Values estimated by a neural network for real and hypothetical materials (not calculations).

Compound	Symmetry	Theory	Mean atomic volume [Å^3/atom]
Y4CuSn8	Pmm2	ML-r2SCAN meta-GGA	25.4